Machine-learning estimates, not calculations

Calculations on a Co3O4(110)/InP(110) junction with ML-r2SCAN+rVV10 yield an interface separation energy of 1.8 J m⁻².
With ML-r2SCAN+rVV10, we obtain for a Ta2AlC(0001)/SrGa4(101) junction an interface separation energy of 3.6 J m⁻².
With ML-r2SCAN+rVV10, we obtain for a Zr3Te(101)/TaIrTe4(001) junction an interface separation energy of 1.2 J m⁻².
With ML-r2SCAN+rVV10, we obtain for a PdGa(100)/Ga3PO7(11-20) junction (remark: this method failed a lab check: work of separation) an interface separation energy of 1.9 J m⁻².
With ML-r2SCAN+rVV10, we obtain for Pm-3m Ni3Ge(110) on Im-3m Li(111) an interface separation energy of 2.8 J m⁻².
With ML-r2SCAN+rVV10, we obtain for Fm-3m HoTe(100) on I4/mcm W5Si3(100) an interface separation energy of 1.9 J m⁻².
With ML-r2SCAN+rVV10, we obtain for a VRh3(110)/hexagonal NbN(10-10) junction an interface separation energy of 3.3 J m⁻².
With ML-r2SCAN+rVV10, we obtain for a Zr2Si(101)/AlTi4N3(0001) junction an interface separation energy of 3.7 J m⁻².
With ML-r2SCAN+rVV10, we obtain for a Ti3Se4(10-10)/InBi(001) junction an interface separation energy of 0.8 J m⁻².
Calculations on a ScGe(001)/WSi2(001) junction with ML-r2SCAN+rVV10 yield an interface separation energy of 2.4 J m⁻².
Calculations on a RuAl(100)/K2MgH4(001) junction with ML-r2SCAN+rVV10 (remark: this method failed a lab check: work of separation) yield an interface separation energy of 1.3 J m⁻².
With ML-r2SCAN+rVV10, we obtain for a rhombohedral LaAlO3(01-12)/MgTe(11-20) junction an interface separation energy of 1.5 J m⁻².